Machine-learning estimates for materials that may not exist.

According to ML-r²SCAN, Rb4CaU3O12 in Im-3m has an E_coh of 5.8 eV atom⁻¹.